{"formula": "LaGa2Zn5", "sg": "Immm", "xc": "ML-r2SCAN", "plasma energy ħω_p [eV]": 5.07}
{"formula": "TiSc4Al3", "sg": "I4/mmm", "xc": "ML-r2SCAN", "plasma energy ħω_p [eV]": 2.22}
{"formula": "Cu5Ni2Sb6", "sg": "P3m1", "xc": "ML-r2SCAN", "plasma energy ħω_p [eV]": 5.40}
{"formula": "Pt5SbSe2", "sg": "I4/mmm", "xc": "ML-r2SCAN+rVV10", "plasma energy ħω_p [eV]": 3.44}
{"formula": "Ti5Pt10S6", "sg": "C2/c", "xc": "ML-r2SCAN", "plasma energy ħω_p [eV]": 1.67}
{"formula": "Y6RuRh5", "sg": "Cmmm", "xc": "ML-r2SCAN", "plasma energy ħω_p [eV]": 4.25}
{"formula": "Li2Al7Zn7", "sg": "P6322", "xc": "ML-r2SCAN", "plasma energy ħω_p [eV]": 5.29}
{"formula": "CePu4Co3", "sg": "C2/m", "xc": "ML-r2SCAN", "plasma energy ħω_p [eV]": 1.81}